{"compound": "YxBi1−xScO3 (x = 0.5)–LaxY1−xAlO3 (x = 0.5) heterointerface on SrZr0.75Sn0.25O3(001)", "method": "an ML model of a dielectric-dependent hybrid with spin–orbit coupling", "remark": "this method failed a lab check", "electron barrier from the first layer into the second [eV]": 1.36}
{"compound": "LaAlxLu1−xO3 (x = 0.75)–BaxSr1−xHfO3 (x = 0.5) heterointerface on AgTa0.75Nb0.25O3(001)", "method": "an ML model of a dielectric-dependent hybrid with spin–orbit coupling", "remark": "this method failed a lab check", "electron barrier from the first layer into the second [eV]": -0.68}
{"compound": "PbSnO3–LaScO3 heterointerface on Ba0.5Pb0.5TiO3(001)", "method": "an ML model of a dielectric-dependent hybrid with spin–orbit coupling", "remark": "this method failed a lab check", "electron barrier from the first layer into the second [eV]": 2.63}
{"compound": "PbSnO3–BiLuO3 heterointerface on KNb0.25Sb0.75O3(001)", "method": "an ML model of a dielectric-dependent hybrid with spin–orbit coupling", "remark": "this method failed a lab check", "electron barrier from the first layer into the second [eV]": 1.11}
{"compound": "PbHfxSn1−xO3 (x = 0.75)–KTaO3 heterointerface on NdScO3(001)", "method": "an ML model of a dielectric-dependent hybrid with spin–orbit coupling", "remark": "this method failed a lab check", "electron barrier from the first layer into the second [eV]": -0.40}
{"compound": "BaxPb1−xHfO3 (x = 0.5)–Ba0.5Pb0.5Hf0.75Ti0.25O3 heterointerface on La0.5Bi0.5LuO3(001)", "method": "an ML model of a dielectric-dependent hybrid with spin–orbit coupling", "remark": "this method failed a lab check", "electron barrier from the first layer into the second [eV]": -0.56}
{"compound": "β-Al0.75In0.5Ga0.75O3/β-Al1.5In0.25Ga0.25O3 on β-Al1.5In0.25Ga0.25O3(010)", "method": "an ML model of a dielectric-dependent hybrid with spin–orbit coupling", "remark": "this method failed a lab check", "electron barrier from the first layer into the second [eV]": 1.11}
{"compound": "K0.5Na0.5Ta0.25Nb0.75O3–K0.5Ag0.5Ta0.25Nb0.75O3 heterointerface on K0.5Na0.5Ta0.75Nb0.25O3(001)", "method": "an ML model of a dielectric-dependent hybrid with spin–orbit coupling", "remark": "this method failed a lab check", "electron barrier from the first layer into the second [eV]": -0.07}